Surrogate-model predictions

Within surrogate HSE06, the Ga_Y-C_i associate in cubic Y2O3 (Ia-3) (remark: shallow levels aren't counted) is found to have an E_CBM - E(−/2−) of 1.73 eV.
C on Ga's site next to Sc on Ga's site in beta-Ga2O3 (C2/m) was studied in surrogate HSE06 (remark: shallow levels aren't counted), where its E_CBM - E(2+/+) equals 3.68 eV.
Within surrogate HSE06, the Sn_Ca-H_i associate in cubic CaF2 (remark: shallow levels aren't counted) is found to have an E_CBM - E(−/3−) of 0.56 eV.
Pd on Si's site next to interstitial K in diamond cubic Si (Fd-3m) was studied in estimated HSE06 (remark: shallow levels aren't counted), where its E_CBM - E(0/−) equals 0.15 eV.
Within ML-estimated HSE06, the Sn_Al-Mn_i associate in α-Al2O3 (remark: shallow levels aren't counted) is found to have an E_CBM - E(2+/+) of 3.47 eV.
Within ML-predicted HSE06, the Li_In-O_i associate in ZB InP (remark: shallow levels aren't counted) is found to have an E_CBM - E(0/−) of 0.9 eV.
Within ML-estimated HSE06, F on O's site next to Ga on Hf's site in HfSiO4 (I41/amd) (remark: shallow levels aren't counted) is found to have an E_CBM - E(0/2−) of 1.58 eV.
Within ML-predicted HSE06, Cu on B's site next to S on N's site in hexagonal BN (remark: shallow levels aren't counted) is found to have an E_CBM - E(0/−) of 3.39 eV.
The F_i-N_i associate in hexagonal GaN was studied in surrogate HSE06 (remark: shallow levels aren't counted), where its E_CBM - E(2+/+) equals 2.26 eV.
Within ML-estimated HSE06, the Cr_i-Na_i associate in 4H-SiC (remark: shallow levels aren't counted) is found to have an E_CBM - E(+/0) of 0.64 eV.
The Be_Ti-Si_Ti associate in rutile TiO2 (P42/mnm) was studied in ML-predicted HSE06 (remark: shallow levels aren't counted), where its E_CBM - E(+/0) equals 2.91 eV.
Within ML-estimated HSE06, the Cd_In-Cr_i associate in InGaZnO4 (P2/m) (an ordered alloy) (remark: shallow levels aren't counted) is found to have an E_CBM - E(3+/2+) of 2.57 eV.